Estimates from a network trained on simulations for possibly hypothetical materials (not first-principles results).

Within ML-r²SCAN, Pb₂HfO₆ in Pbcn is found to have a formation energy of -1.88 eV/atom.
ordered AgGaS₀.₅Se₁.₅ in C2 was studied in ML-r²SCAN, where its formation energy equals -0.55 eV/atom.